Throughout this document, values are a machine-learned model's estimates of what the named functional would produce, not calculations or measurements. Some random noise has been added.

System: the defect formed when a single Se vacancy captures the Na adatom in monolayer MoSe2; functional: ML-HSE06; pair dissociation energy (energy needed to split the neutral pair into isolated neutral defects): 2.3 eV.
In this work, the binding energy (drop in energy from two distant neutral defects to one neutral pair) for monolayer MoSe2 containing Si substituting for Mo and a single Sc adatom as nearest neighbours at the ML-HSE06 level is 3.4 eV.
The ML-HSE06 number for the binding energy (neutral pair relative to its separate neutral parts, positive if bound) of the 1NN complex of As occupying one O site with S occupying one O site in polar orthorhombic HfO2 is 1.33 eV.
The short answer is that the ML-HSE06 binding energy (drop in energy from two distant neutral defects to one neutral pair) for SrTiO3 with a single O vacancy sitting right next to one vanadium atom in place of a host Ti atom is 0.20 eV.
System: an interstitial Ag atom in the first coordination shell of interstitial Pd in GeO2 (P42/mnm); functional: ML-HSE06; neutral-pair binding energy: 1.1 eV.
The ML-HSE06 prediction for the pair binding energy of a defect pair in BN (F-43m) with As at a site normally held by N next to interstitial Zr (remark: all defects neutral) is -0.1 eV.
Going by ML-HSE06, the binding energy (cost of moving the two defects far apart, all species neutral) for Si at a site normally held by Ge with the Ag interstitial as its nearest neighbour in quartz-type GeO2 should be 0.9 eV.
ML-HSE06 defect binding energy (pair and separate parts all uncharged, positive means bound) for Ca occupying one W site immediately neighbouring Ca at a site normally held by W in WSe2 (P63/mmc): 0.0 eV.
The ML-HSE06 value of the neutral-pair binding energy for Fe occupying one Zn site and Na at an interstitial site on neighbouring sites in zinc-blende ZnTe is about 0.9 eV.
With exchange and correlation described by ML-HSE06, the neutral-pair binding energy for the H_i defect and substitutional F on the Te site in adjacent positions in the ZnTe (F-43m) lattice is about 2.0 eV.
Method: ML-HSE06; property: complex binding energy (sum of the two neutral formation energies minus that of the neutral pair); structure: polar orthorhombic HfO2 containing a single Fe atom replacing Hf and Sn on the Hf sublattice as nearest neighbours; value: 0.85 eV.
ML-HSE06 puts the neutral-state binding energy for one Ag atom in place of a host Al atom and the As_O substitutional defect on neighbouring sites in rhombohedral LaAlO3 at about 1.45 eV.
At the ML-HSE06 level, the defect binding energy (pair and separate parts all uncharged, positive means bound) for a single W interstitial and one Te atom in place of a host O atom on neighbouring sites in α-Al2O3 is 0.6 eV.
Modelling a single Sr atom replacing C in the first coordination shell of one Fe atom in an interstitial position in C with ML-HSE06, one finds that the neutral binding energy (referenced to the two isolated neutral defects, positive if pairing is favoured) is about 7.2 eV.
